Approximate values from a learned model for materials that may not exist (not calculations)

non-crystalline Ga₀.₁₃Sb₀.₅₉Te₀.₂₈ was studied in ML-r2SCAN with HSE06's shift (remark: a learned potential made the glass; this method failed a lab check), where its estimated Tauc gap equals 0.30 eV. monolayer Bi₂Te₃ supported on HfN (100) was studied in ML-r2SCAN+rVV10 with HSE06 band edges (remark: this method failed a lab check), where its electron barrier equals -0.89 eV. Within ML-r2SCAN+rVV10, non-crystalline Hf₀.₉₂P₀.₀₈O₂.₀₄ (remark: a learned potential made the glass) is found to have a formation energy of -3.63 eV/atom. the BiF₃ (010) [Pnma]/HfS₃ (001) [P2₁/m] heterointerface was studied in ML-r2SCAN+rVV10 with HSE06 band edges, where its valence offset (film less substrate) equals -2.64 eV. Within ML-r2SCAN meta-GGA, a neutral Ta vacancy in Ta3Ru in Immm (Ta-rich) is found to have a defect formation energy of 3.28 eV. Na₂HfGeTe₄ in I4̄, No. 82 was studied in ML-r2SCAN meta-GGA, where its mean electron mass equals 0.91 m_e. Within ML-r2SCAN+rVV10, the Na (110)/Ti-terminated Ti₃AlC₂ (0001) interface (remark: this method failed a lab check) is found to have a work of separation of 1.39 J/m². Within ML-r2SCAN+rVV10, non-crystalline In₀.₃₈Ga₀.₂₁Zn₀.₂₁Sn₀.₂O₁.₄₉₅ (remark: a learned potential made the glass) is found to have a formation energy of -1.78 eV/atom. monolayer SnO supported on ZrSiSe was studied in ML-r2SCAN+rVV10 with HSE06 band edges (remark: this method failed a lab check), where its electron barrier equals 2.33 eV. Within ML-r2SCAN on a learned potential's paths, Va_{Sc} migration in Na₂Sc₃Te₆ (sodium scandium telluride) in C2/m, No. 12 (path: the easiest) is found to have a migration barrier of 1.17 eV. the Ru-Rh compound RuRh₅ in Cmmm, No. 65 was studied in ML-r2SCAN meta-GGA, where its bulk modulus equals 295 GPa. Oxygen at the phosphorus position in CuAl₃P₂Se₂ in P4̄m2, No. 115 was studied in ML-DD-RSH-CAM (remark: further charges may be stable), where its transition level above valence band (0/-1) equals 1.53 eV. Within ML-r2SCAN meta-GGA, a-Co₀.₇₆Ta₀.₁₄C₀.₁ (remark: a learned potential made the glass) is found to have a formation energy of 0.13 eV/atom. Within ML-HSE06 hybrid DFT, Sr₃OsAs₅O₁₈ in R32, No. 155 is found to have an electronic permittivity of 3.13. Li₂BeSnS₄ (lithium beryllium tin sulfide) in I4̄, No. 82 was studied in ML-r2SCAN meta-GGA, where its electronic permittivity equals 4.71. Within ML-r2SCAN+rVV10, SnRh₆S₁₁O₄₄ in C2/m, No. 12 (remark: without LO-TO splitting) is found to have a top optical phonon of 1324 cm-1. Cr as a dilute alloying solute in Mo in Im3̄m, No. 229 was studied in ML-r2SCAN meta-GGA, where its heat of solution from its element equals 0.20 eV. Within ML-r2SCAN meta-GGA, InLu₄N₃ (indium lutetium nitride) in P6₃/mmc, No. 194 is found to have a phonon-limited resistivity at 300 K of 21.7 μΩ cm. Within ML-HSE06 with spin–orbit coupling, In0.5Ga0.5As0.9375Sb0.0625/GaAs0.5625Sb0.4375 on InAs(001) (remark: this method failed a lab check) is found to have an electron barrier from the first layer into the second of 0.33 eV. Mg2SnO4 in P-62m (at 300 K) was studied in ML-r2SCAN meta-GGA, where its isotopically pure lattice thermal conductivity equals 9.9 W/(m K). The (0001) surface of ZrNb₂P₄ (zirconium niobium phosphide) in P6₃/mmc, No. 194 was studied in ML-r2SCAN meta-GGA, where its work function equals 5.91 eV. Within ML-r2SCAN+rVV10, the (010) surface of CsFeSe₂ (cesium iron selenide) in Immm, No. 71 (from the bulk band edges) is found to have an ionization energy of 4.56 eV. LiTaTiGa₂FeCo₂ in F4̄3m, No. 216 was studied in ML-r2SCAN meta-GGA, where its static permittivity equals 43.1. the (011) Sr₅P₂H₄ surface in Ibam, No. 72 was studied in ML-r2SCAN meta-GGA, where its ionization energy equals 3.39 eV. Within ML-r2SCAN meta-GGA, SnV₇(BO₃)₈ in R3̄, No. 148 is found to have a shear modulus of 93 GPa. non-crystalline La₀.₆₆Si₀.₃₄O₁.₆₇ was studied in ML-r2SCAN+rVV10 (remark: a learned potential made the glass), where its formation energy equals -3.54 eV/atom. Sulfur at the fluorine position in ZnF₂ (zinc fluoride) in P4₂/mnm, No. 136 was studied in ML-r2SCAN with HSE06 band edges (remark: further charges may be stable), where its transition level above valence band (0/-1) equals 3.60 eV. The (100) surface of KAg₃TiSe₄ (potassium silver titanium selenide) in P4̄3m, No. 215 was studied in ML-r2SCAN+rVV10, where its ionization energy equals 4.11 eV. Phosphorus at the silicon position in Cu₂HgSiTe₄ in I4̄2m, No. 121 was studied in ML-HSE06 hybrid DFT (remark: further charges may be stable), where its transition level above valence band (0/-1) equals 0.81 eV. Si₇H₁₁GdN₁₀O₆ in I2₁2₁2₁, No. 24 was studied in ML-r2SCAN+rVV10, where its energy of formation equals -1.41 eV/atom. Within ML-r2SCAN meta-GGA, NaPd4In3 in P4/mmm is found to have a plasma frequency of 6.46 eV. SrZrO3/LaGaO3 on SrZr0.25Sn0.75O3(001) was studied in an ML model of a dielectric-dependent hybrid with spin–orbit coupling (remark: this method failed a lab check), where its hole barrier from the first layer into the second equals -0.54 eV.